ML-r2SCAN meta-GGA gives Sc3In on an InAlAs2(001) substrate an interfacial energy of -1.2 J m⁻². ML-r2SCAN meta-GGA predicts that YPd3 on a Si(100) substrate, with segregated Ga has an interfacial energy of 0.1 J m⁻². ML-r2SCAN meta-GGA predicts that Ni2P on a β-Ga2O3(001) substrate has an interfacial energy of 1.4 J m⁻². ML-r2SCAN meta-GGA predicts that PdZn on a Ga2AsSb(001) substrate has an interfacial energy of 0.7 J m⁻².